Surrogate-model predictions for materials that may not exist (not simulated directly):

## ZnBeSe2 in Pna21, at 300 K
ML-r2SCAN results
volumetric heat capacity at constant volume: 1.8 MJ/(m³ K)

## AgAlGeS4 in No. 43, T = 300 K
ML-r2SCAN results
volumetric heat capacity at constant volume: 1.6 MJ/(m³ K)

## LiAlTi2O6 in No. 15, T = 300 K
ML-r2SCAN results
volumetric heat capacity at constant volume: 2.7 MJ/(m³ K)

## Na9GdSi4S12 in No. 5, T = 300 K
ML-r2SCAN results
volumetric heat capacity at constant volume: 1.7 MJ/(m³ K)

## TlSmNb2O8 in C2/c, at 300 K
ML-r2SCAN results
volumetric heat capacity at constant volume: 2.5 MJ/(m³ K)

## strontium thioaluminate in No. 66, T = 300 K
ML-r2SCAN results
volumetric heat capacity at constant volume: 1.5 MJ/(m³ K)

## perovskite calcium tin oxide, T = 300 K
ML-r2SCAN results
volumetric heat capacity at constant volume: 2.7 MJ/(m³ K)

## NaSi2N3 in Cmc21, at 300 K
ML-r2SCAN results
volumetric heat capacity at constant volume: 2.4 MJ/(m³ K)